Surrogate-model predictions

[ML-r2SCAN+rVV10] Pd2Si(0001)/Ca3AsN(110) junction (remark: this method failed a lab check: work of separation): work of separation per unit area = 1.52 J/m2
[ML-r2SCAN+rVV10] Hf(0001)/BP(111)A junction (remark: this method failed a lab check: work of separation): work of separation per unit area = 5.08 J/m2
[ML-r2SCAN+rVV10] RbO(011)/Na2PtO2(001) junction: work of separation per unit area = 0.63 J/m2
[ML-r2SCAN+rVV10] LaMg3(111)/ScPtSb(110) junction (remark: this method failed a lab check: work of separation): work of separation per unit area = 2.13 J/m2
[ML-r2SCAN+rVV10] Zr(10-10)/KErTe2(10-11) junction (remark: this method failed a lab check: work of separation): work of separation per unit area = 1.21 J/m2
[ML-r2SCAN+rVV10] Ca2PI(10-14)/ZnSnSb2(110) junction: work of separation per unit area = 0.61 J/m2
[ML-r2SCAN+rVV10] Cu3Au(100)/Zr3AlN(021) junction: work of separation per unit area = 3.77 J/m2
[ML-r2SCAN+rVV10] MgTe(11-20)/GaP(110) junction: work of separation per unit area = 0.45 J/m2